As4 Pd6 Sr1 (space group P$\bar{6}$m2) / ML-r²SCAN / lowest of the three principal unscreened plasma energies: 3.31 eV
Pd (001)–zinc blende-structured BN (110) interface / ML-r²SCAN+rVV10 (remark: this method failed a lab check) / contact angle: 100 degrees